Machine-learning estimates, not calculations

Formula & Space group & System & Functional & Remark & Result \\
\hline
diamond-cubic Ge & Fd-3m & Sn-on-Ge substitution as a nearest neighbour of interstitial N & ML-estimated HSE06 & shallow levels aren't counted & (+1/0) level measured from the valence band maximum 0.29 eV \\
rutile SnO2 & - & complex of the Mg_Sn substitutional defect and Cl at a site normally held by O at nearest-neighbour separation & ML-estimated HSE06 & - & defect-pair binding energy for Cl_O(+1) + Mg_Sn(-2) → Cl_O–Mg_Sn(-1) 1.69 eV \\
HfZrO4 & Pc & K_i interstitial paired with an O interstitial, an ordered alloy & estimated HSE06 & shallow levels aren't counted & E(+2/+1) − E_VBM 0.62 eV \\
4H-SiC & - & C on the Si site next to Se at a Si site & ML-estimated HSE06 & - & binding energy (positive if they attract) (between neutral defects) 0.53 eV \\
baddeleyite (ZrO2) & - & first-neighbour pair formed by N occupying one O site and a single Co interstitial & ML-estimated HSE06 & shallow levels aren't counted & charge transition level (+4/+2) below the conduction band minimum 3.96 eV \\
diamond cubic silicon & Fd-3m, no. 227 & defect pair of an In substitutional and an interstitial vanadium atom & ML-estimated HSE06 & - & binding energy of the complex for $\mathrm{In_{Si}}^{1-}$ + $\mathrm{vanadium_{i}}^{1+}$ → ($\mathrm{In_{Si}}$–$\mathrm{vanadium_{i}}$)$^{0}$ (positive if bound) 0.7 eV \\
zinc-blende SiGe & - & H at an interstitial site and Al at a site normally held by Ge on neighbouring sites, an ordered alloy & ML-HSE06 & - & fixed-charge binding energy (q = -2) -0.25 eV \\
LaAlO3 & R-3c & interstitial Ca diffusion, rhombohedral, charge +2 & ML-predicted HSE06 & - & hopping barrier for long-range diffusion 1.42 eV \\
rutile (TiO2) & - & Si_Ti-Te_O complex & ML-estimated HSE06 & shallow levels aren't counted & +4/+2 charge-state transition energy above the VBM 1.11 eV \\
alpha-Al2O3 & - & complex of Zn in place of one Al atom and a C atom at an interstitial site & ML-HSE06 & - & pair binding energy (Zn_Al(-1) + C_i(-1) → Zn_Al–C_i(-2)) -0.04 eV \\
wurtzite AlN & - & Cd(Al) diffusing via V(Al) with charge -4 & ML-r2SCAN & - & migration enthalpy 2.37 eV \\
α-quartz SiO2 & - & B_Si substitutional defect as a nearest neighbour of the Ca_Si substitutional defect & ML-estimated HSE06 & shallow levels aren't counted & ε(+1/0) − E_V 0.85 eV \\
zinc-blende InP & F-43m & interstitial iron beside a Ba_In substitution & ML-predicted HSE06 & shallow levels aren't counted & (0/-1) level measured from the valence band maximum 1.29 eV \\
monoclinic HfO2 & - & complex of a Fe_Hf substitution and a N interstitial & ML-predicted HSE06 & - & complex binding energy, Fe_Hf(-2) + N_i(-1) → Fe_Hf–N_i(-3) -0.06 eV \\
β-Ga2O3 & C2/m & Hf atom occupying a Ga site beside Fe at a Ga site & estimated HSE06 & - & binding energy (positive if they attract) (Fermi level at the host's own trapped hole's level) -0.34 eV \\
cubic diamond (C) & - & Bi on C's site next to interstitial Cr & estimated HSE06 & - & E_B (neutral) 3.16 eV \\